Approximate values from a learned model for known or invented materials

We ran ML-r2SCAN+rVV10 with HSE06 band edges on a cubic InSb(110)/trigonal La2O3(0001) junction and found that its VBO (InSb relative to La2O3) is 2.6 eV. When a rhombohedral Sb2Te2Se(0001)/α-SnWO4(010) junction is calculated with ML-r2SCAN+rVV10 with HSE06 band edges, the VBO (Sb2Te2Se relative to SnWO4) is 0.8 eV.